LaPb2NaSe4 (P2/m); ML-r2SCAN+rVV10; upper limit of the phonon spectrum 191 cm-1
NiMgSiO4 olivine; ML-r2SCAN+U; upper limit of the phonon spectrum 1057 cm-1
MnSr2Te3 (Pnma); ML-r2SCAN+rVV10; upper limit of the phonon spectrum 205 cm-1
Hg7MoSbP12 (P-3); ML-r2SCAN+rVV10; upper limit of the phonon spectrum 429 cm-1
Li3Na2CsTe3 (Pm-3m); ML-r2SCAN+rVV10; upper limit of the phonon spectrum 347 cm-1
LaI3 (P63/m); ML-r2SCAN+rVV10; upper limit of the phonon spectrum 147 cm-1
AlNiDy3S7 (P63); ML-r2SCAN; upper limit of the phonon spectrum 493 cm-1
NbEuBa2O6 (C2/c); ML-r2SCAN; upper limit of the phonon spectrum 771 cm-1
CaY2S4 (Cmcm); ML-r2SCAN+rVV10; upper limit of the phonon spectrum 375 cm-1
Sr2TeCl2 (I4/mmm); ML-r2SCAN; upper limit of the phonon spectrum 240 cm-1
ordered Ba0.5Ca0.5Fe2F8 (P4/mcc); ML-r2SCAN; upper limit of the phonon spectrum 642 cm-1
ScZn16In3Ni2Ag15 (P4/mmm); ML-r2SCAN; upper limit of the phonon spectrum 216 cm-1
K12Sr2Be3ZnSb7As (P3); ML-r2SCAN+rVV10; upper limit of the phonon spectrum 629 cm-1
Al2ScCaLiF12 (P-1); ML-r2SCAN; upper limit of the phonon spectrum 756 cm-1
BiNaO2 (Fd-3m); ML-r2SCAN; upper limit of the phonon spectrum 497 cm-1
Cs2Hf3OF12 (R-3m); ML-r2SCAN; upper limit of the phonon spectrum 693 cm-1
TiSnO4 (P2/c); ML-r2SCAN; upper limit of the phonon spectrum 814 cm-1
Ba7SnAl6O18 (R-3); ML-r2SCAN; upper limit of the phonon spectrum 912 cm-1
FeBF6 (R-3); ML-r2SCAN; upper limit of the phonon spectrum 1147 cm-1
ZrZnAs (I4/mmm); ML-r2SCAN; upper limit of the phonon spectrum 262 cm-1
IrTeCl (C2/m); ML-r2SCAN+rVV10; upper limit of the phonon spectrum 249 cm-1
CoAlO3 (Pnma); ML-r2SCAN+U; upper limit of the phonon spectrum 826 cm-1
Cr3Pd (Pm-3n); ML-r2SCAN; upper limit of the phonon spectrum 277 cm-1
KScS2 (C222); ML-r2SCAN; upper limit of the phonon spectrum 383 cm-1